Estimates, from a fitted model

compound | ML-estimated low-frequency dielectric constant
SrSCO₄ is 7.3
Ag3LiO12PTa3 is 35
BaFe₁.₇₉Se₂.₅₅S₀.₄₅ is 17
RbKBr₂ is 4.9
CsLi₂H₃Se₃ is 6.8
Na0.2555Li0.0945MnO2 is 13
EuTa₂Bi₂O₉ is 90
BiTiNbSe₆ is 52